Rough figures, taken from calculations and perturbed at random

fluorite CaF2, 1NN complex of one Y atom in place of a host Ca atom with one Na atom in place of a host Ca atom | approximate HSE06 (remark: the host may rearrange around Na_Ca–Y_Ca(-2)) | transition level above valence band (0/-2) 9.17 eV
silicon, Bi_Si substitutional defect adjacent to C at an interstitial site | approximate HSE06 (remark: the host may rearrange around Bi_Si–C_i(0)) | binding energy (positive if they attract) (between neutral defects) 1.24 eV
quartz-type GeO2, missing oxygen atom | approximate HSE06 (remark: at or just beyond a band edge in HSE06) | 0/-1 charge-state transition energy above the VBM 5.66 eV
HfZrO4 [Pc], complex of a single O vacancy and the O vacancy at nearest-neighbour separation, an ordered alloy | approximate HSE06 | complex binding energy, v_O(-2) + v_O(-2) → v_O–v_O(-4) 0.18 eV
theta-Al2O3, N at a site normally held by O next to substitutional Mg on the Al site | approximate HSE06 (remark: Mg_Al–N_O(+3) has rearranged away from the named sites; the host may rearrange around Mg_Al–N_O(+3)) | (+3/+2) level measured from the valence band maximum 0.26 eV
orthorhombic Si2N2O, W in interstitial configuration, q = +2, unpaired electrons: 2 | approximate HSE06 (remark: If the spin changes on the way, to 4 unpaired electrons, the barrier in r2SCAN could be as low as 0.76 eV; If the spin changes on the way, to 4 unpaired electrons, the barrier in HSE06 could be as low as 0.77 eV) | hopping barrier for long-range diffusion (along [0 0 1]) 0.85 eV
wurtzite GaN, nearest-neighbour configuration of a single Be atom replacing Ga and S on the N sublattice | approximate HSE06 | binding energy for E_F pinned at mid-gap 1.45 eV
rock-salt MgO, Hf_i(+2), unpaired electrons: 2 | approximate r2SCAN (remark: If the spin changes on the way, to 0 unpaired electrons, the barrier in r2SCAN could be as low as 0.82 eV; If the spin changes on the way, to 0 unpaired electrons, the barrier in HSE06 could be as low as 0.78 eV) | kinetic barrier to long-range diffusion (in all three dimensions) 1.75 eV
diamond, N atom at an interstitial site with charge 0, unpaired electrons: 1 | approximate r2SCAN | migration barrier (in all three dimensions) 2.03 eV
wurtzite AlN, Ca_Al-O_N complex | approximate HSE06 | binding energy (positive if they attract) (Ca_Al(-1) + O_N(+1) → Ca_Al–O_N(0)) 1.15 eV
m-ZrO2, Al on the Zr site paired with Cl substituting for O | approximate HSE06 | reaction energy gain for Al_Zr(-1) + Cl_O(+1) → Al_Zr–Cl_O(0) 1.63 eV
quartz (SiO2) [P3221], nearest-neighbor pair of a vacancy on the Si site and Ge on the Si site | approximate HSE06 (remark: Ge_Si–v_Si(-1) may not be converged; Ge_Si–v_Si can rearrange into a lower defect) | pair binding energy (Ge_Si(0) + v_Si(-1) → Ge_Si–v_Si(-1)) 1.46 eV
beta-Si3N4 [P63/m], Ge_Si-V_N pair | approximate HSE06 | (+1/0) level measured from the valence band maximum 2.35 eV
bulk 2H-MoS2, P substituting for S as a nearest neighbour of the Ti_Mo substitutional defect | approximate HSE06 | complex binding energy for total charge -2 -0.59 eV
polar orthorhombic HfO2, oxygen vacancy beside strontium in place of one hafnium atom | approximate HSE06 | position of the -1/-2 level above the VBM 5.15 eV
β-Ga2O3, Ga monovacancy in the first coordination shell of substitutional Ca on the Ga site | approximate HSE06 (remark: Ca_Ga–v_Ga(-3) may not be converged; Ca_Ga–v_Ga(-4) may not be converged; Ca_Ga–v_Ga can rearrange into a lower defect) | thermodynamic charge transition level (-3/-4) from the valence band 2.5 eV